Estimated by a model fitted to DFT

At the ML-estimated r2SCAN+rVV10 level, Im-3m Ta(100) on F-43m LiAlSi(110) (remark: this method failed a lab check: work of separation) shows an ideal work of separation (W_sep) of 3.2 J m-2.
At the ML-estimated r2SCAN+rVV10 level, Be(0001) on RhSi(110) (FeSi structure) (remark: this method has passed no lab check, and failed one on pairs that react) shows a separation work of 2.6 J m-2.
At the ML-estimated r2SCAN+rVV10 level, a film of LaCd(111) [Pm-3m] on HfSe3(001) [P2_1/m] (remark: this method failed a lab check: work of separation) shows an ideal work of separation (W_sep) of 2.1 J m-2.
At the ML-estimated r2SCAN+rVV10 level, a film of Ni3Sn4(20-1) [C2/m] on Mo(111) [Im-3m] shows an ideal work of separation (W_sep) of 3.6 J m-2.
According to ML-estimated r2SCAN+rVV10, the Fe(110)–Ti-terminated Ti2GaC(0001) interface (remark: this method has passed no lab check, and failed one on pairs that react) has a separation work of 4.8 J m-2.
At the ML-estimated r2SCAN+rVV10 level, a film of InAs(110) [F-43m] on Ba2ZrO4(110) [I4/mmm] shows an ideal work of separation (W_sep) of 0.6 J m-2.
According to ML-estimated r2SCAN+rVV10, a film of HfSi2(001) [Cmcm] on Ba4As2O(001) [I4/mmm] (remark: this method failed a lab check: work of separation) has an ideal work of separation (W_sep) of 0.9 J m-2.
At the ML-estimated r2SCAN+rVV10 level, a film of CuAu3(100) [Pm-3m] on InP(100) [F-43m] (remark: this method failed a lab check: work of separation) shows an ideal work of separation (W_sep) of 2.4 J m-2.
According to ML-estimated r2SCAN+rVV10, a film of KSmS2(10-11) [R-3m] on NaLuS2(10-14) [R-3m] has an ideal work of separation (W_sep) of 0.5 J m-2.
At the ML-estimated r2SCAN+rVV10 level, a film of Nb3Si(100) [P4_2/n] on Li3Sb(100) [Fm-3m] (remark: this method failed a lab check: work of separation) shows an ideal work of separation (W_sep) of 1.8 J m-2.
At the ML-estimated r2SCAN+rVV10 level, a film of Tb(10-10) [P6_3/mmc] on ScAl3C3(0001) [P6_3/mmc] (remark: this method failed a lab check: work of separation) shows an ideal work of separation (W_sep) of 2.6 J m-2.
At the ML-estimated r2SCAN+rVV10 level, a film of Ir3Si4(100) [Pnma] on Si3N4(10-10) [P6_3/m] (remark: this method failed a lab check: work of separation) shows an ideal work of separation (W_sep) of 2.8 J m-2.
According to ML-estimated r2SCAN+rVV10, Fm-3m Co2MnSi(111) on I4/mcm Ta5Ge3(110) has an ideal work of separation (W_sep) of 4.6 J m-2.
According to ML-estimated r2SCAN+rVV10, a film of Ti(0001) [P6_3/mmc] on FeNi3(111) [Pm-3m] has an ideal work of separation (W_sep) of 5.4 J m-2.
According to ML-estimated r2SCAN+rVV10, a film of HfGe2(001) [Cmcm] on NiB(110) [Cmcm] has an ideal work of separation (W_sep) of 2.9 J m-2.
According to ML-estimated r2SCAN+rVV10, the Ta(110)–WO2(100) interface (remark: this method has passed no lab check, and failed one on pairs that react) has a separation work of 3.3 J m-2.
At the ML-estimated r2SCAN+rVV10 level, a film of ZrC(100) [Fm-3m] on RbCl(100) [Fm-3m] (remark: this method failed a lab check: work of separation) shows an ideal work of separation (W_sep) of 0.4 J m-2.
At the ML-estimated r2SCAN+rVV10 level, a film of BeO(11-20) [P6_3mc] on BaF2(110) [Fm-3m] shows an ideal work of separation (W_sep) of 0.6 J m-2.
At the ML-estimated r2SCAN+rVV10 level, a film of NbRh3(111) [Pm-3m] on Ba2MgWO6(111) [Fm-3m] (remark: this method failed a lab check: work of separation) shows an ideal work of separation (W_sep) of 1.8 J m-2.
At the ML-estimated r2SCAN+rVV10 level, a film of BaTiO3(100) [P4mm] on Cu3TaS4(100) [P-43m] shows an ideal work of separation (W_sep) of 1.1 J m-2.
According to ML-estimated r2SCAN+rVV10, P-6m2 NbN(10-12) on I4/mmm Sr4As2O(001) (remark: this method failed a lab check: work of separation) has an ideal work of separation (W_sep) of 1.8 J m-2.
At the ML-estimated r2SCAN+rVV10 level, Pnma LaYO3(100) on Amm2 BaTiO3(100) shows an ideal work of separation (W_sep) of 1.7 J m-2.
At the ML-estimated r2SCAN+rVV10 level, I4/mmm SrGa4(103) on I-43d Bi4Si3O12(110) (remark: this method failed a lab check: work of separation) shows an ideal work of separation (W_sep) of 1 J m-2.
At the ML-estimated r2SCAN+rVV10 level, a film of Ir2Si(001) [Pnma] on SrF2(111) [Fm-3m] (remark: this method failed a lab check: work of separation) shows an ideal work of separation (W_sep) of 0.5 J m-2.